| Compound | Symmetry | Case | Theory | Result |
|---|---|---|---|---|
| (112) SrAl2S4 surface | Fddd | - | an ML model of the study of adsorption in HSE06 (starting from r2SCAN's structures) | hybrid-DFT (HSE06) adsorption energy for *S 0.44 eV |
| (21-30) SrCuAs2 surface | P6_3mc | - | ML-RPBE | DFT-RPBE adsorption energy E_ads of C 3.74 eV |
| Y5In3Al | P63/mcm | (0001) surface | ML-r²SCAN | oxygen adsorption energy calculated with the r²SCAN functional -3.36 eV |
| Mo3In2Cd | P4/mmm | (112) surface | ML-r²SCAN | fluorine adsorption energy calculated with the r²SCAN functional -1.44 eV |
| (100) CuSbTe surface | C2/m | - | ML-RPBE | DFT-RPBE adsorption energy E_ads of H 0.76 eV |
| La6Zn9CuSn4 | P2 | (201) surface | ML-RPBE | DFT-RPBE adsorption energy E_ads of O -1.98 eV |
| (001) Mg3RuO2 surface | Immm | - | ML-RPBE | DFT-RPBE adsorption energy E_ads of Cl -1.55 eV |
| Ga24Bi3P23 | F-43m | (110) surface | an ML model of the study of adsorption in HSE06 (starting from r2SCAN's structures) | hybrid-DFT (HSE06) adsorption energy for *O 0.15 eV |
| (121) Al3Cr2Co6Cu4Sn surface | I-4 | - | an ML model of the study of adsorption in HSE06 (starting from r2SCAN's structures) | energy of adsorption of CO from the Heyd–Scuseria–Ernzerhof (HSE06) functional -2.06 eV |
| (001) Hf5Ti2N8 surface | Cmcm | - | ML-RPBE | DFT-RPBE adsorption energy E_ads of N 0.62 eV |
| (0001) Ac3Bi2Pt4Pb3 surface | P6_3/mmc | - | ML-RPBE | DFT-RPBE adsorption energy E_ads of H -0.21 eV |
| (001) Ni3Ge surface | Pmmn | - | ML-RPBE | OH adsorption energy using the revised PBE functional of Hammer, Hansen and Nørskov 0.29 eV |
| Pt2Ca5Ir3 | Cmc21 | (010) surface | an ML model of the study of adsorption in HSE06+D4 (starting from r2SCAN's structures) | CO adsorption energy (HSE06+D4) -2.35 eV |
| (010) Y2RuPdGa4 surface | Amm2 | - | an ML model of the study of adsorption in HSE06 (starting from r2SCAN's structures) | hybrid-DFT (HSE06) adsorption energy for *H -0.57 eV |
| (021) Fe3PtN surface | Cmcm | - | an ML model of the study of adsorption in HSE06+D4 (starting from r2SCAN's structures) | H adsorption energy (HSE06+D4) -0.80 eV |
| (001) Zn2GeN2 surface | C2/m | - | ML-r²SCAN | oxygen adsorption energy calculated with the r²SCAN functional 0.76 eV |
| (11-1) La2Ir2In surface | C2/c | - | ML-RPBE | CO adsorption energy using the revised PBE functional of Hammer, Hansen and Nørskov -2.02 eV |
| (001) Cu2Al9 surface | P2_1/c | - | ML-r²SCAN | fluorine adsorption energy calculated with the r²SCAN functional -1.64 eV |
| (114) Ag2AuIn surface | I-4m2 | - | ML-r²SCAN | oxygen adsorption energy calculated with the r²SCAN functional 1.27 eV |
| (310) BaNbO3 surface | Pm-3m | - | an ML model of the study of adsorption in HSE06+D4 (starting from r2SCAN's structures) | H adsorption energy (HSE06+D4) -0.65 eV |
| (110) Zr5Te4 surface | I4/m | - | an ML model of the study of adsorption in HSE06 (starting from r2SCAN's structures) | hybrid-DFT (HSE06) adsorption energy for *H -0.61 eV |
| (0001) Ni2ZnGe3 surface | R-3m | - | an ML model of the study of adsorption in HSE06 (starting from r2SCAN's structures) | energy of adsorption of OH from the Heyd–Scuseria–Ernzerhof (HSE06) functional 0.13 eV |
| (10-1) Sr2Li2AlPt4 surface | P2 | - | ML-r²SCAN | oxygen adsorption energy calculated with the r²SCAN functional -1.16 eV |
| (0001) Y4Rh9Co5 surface | R-3m | - | ML-r²SCAN | hydrogen adsorption energy calculated with the r²SCAN functional -0.77 eV |
| (010) CsBiHf2S6 surface | Pnma | - | an ML model of the study of adsorption in HSE06+D4 (starting from r2SCAN's structures) | S adsorption energy (HSE06+D4) 0.49 eV |
| (001) Fe2Co3Ga3 surface | Immm | - | an ML model of the study of adsorption in HSE06 (starting from r2SCAN's structures) | energy of adsorption of OH from the Heyd–Scuseria–Ernzerhof (HSE06) functional -0.12 eV |
| (10-12) Li2Gd3AgBi6 surface | P-3m1 | - | an ML model of the study of adsorption in HSE06+D4 (starting from r2SCAN's structures) | O adsorption energy (HSE06+D4) -0.88 eV |
| (0001) Ta3N surface | P6_322 | - | ML-RPBE | DFT-RPBE adsorption energy E_ads of N -2.39 eV |
| Au3Sn | Pmmn | (100) surface | ML-RPBE | CO adsorption energy using the revised PBE functional of Hammer, Hansen and Nørskov -0.07 eV |
| (120) Zn3Ge2 surface | P222_1 | - | ML-RPBE | OH adsorption energy using the revised PBE functional of Hammer, Hansen and Nørskov -0.23 eV |
| (010) BiPd4S2 surface | Cmmm | - | an ML model of the study of adsorption in HSE06+D4 (starting from r2SCAN+rVV10's structures) | S adsorption energy (HSE06+D4) -0.13 eV |
| (010) LaB surface | Cmcm | - | ML-r²SCAN | nitrogen adsorption energy calculated with the r²SCAN functional -2.16 eV |